Calculated results with some random noise added

* hexagonal La2O3 in P-3m1, nearest-neighbour configuration of substitutional Al on the La site and the Al-on-La substitution: approximate HSE06 binding energy (positive if they attract) (between neutral defects) -0.08 eV
* 3C-SiC in F-43m, O on C's site next to interstitial H: approximate HSE06 binding energy for E_F pinned at mid-gap 0.7 eV
* wurtzite GaN, first-neighbour pair formed by one F atom in an interstitial position and the Sn-on-Ga substitution: approximate HSE06 (remark: F_i can rearrange into a lower defect) binding energy for all-neutral constituents 3.8 eV
* α-Al2O3 in R-3c, Ca on Al's site next to F on O's site: approximate HSE06 binding energy at E_F = the valence band's top 0.18 eV
* monoclinic ZrO2, nearest-neighbour pair of N at a site normally held by O and C substituting for O: approximate HSE06 (remark: a level of C_O–N_O may be missing) association energy for C_O(+2) + N_O(-1) → C_O–N_O(+1) 2.06 eV
* Hf0.5Zr0.5O2 in hafnia's polar orthorhombic form, with Hf and Zr in alternate (001) planes, Ta_Hf substitutional defect with N at a site normally held by O as its nearest neighbour: approximate HSE06 (remark: some electrons of N_O–Ta_Hf(-5) may be the host's own; N_O–Ta_Hf(-5) may not be converged; some electrons of Ta_Hf(-4) may be the host's own) binding energy (positive if they attract) (N_O(-1) + Ta_Hf(-4) → N_O–Ta_Hf(-5)) -0.31 eV
* wurtzite AlN in P63mc, Sc replacing an Al atom beside Sc in place of one Al atom: approximate HSE06 association energy for Sc_Al(0) + Sc_Al(0) → Sc_Al–Sc_Al(0) 0.07 eV
* α-quartz SiO2, Al-on-Si substitution adjacent to the K_i defect: approximate HSE06 (remark: the host may rearrange around Al_Si–K_i(-2); some electrons of Al_Si–K_i(-2) may be the host's own; the host may rearrange around K_i(-1)) binding energy of the -2 complex -0.15 eV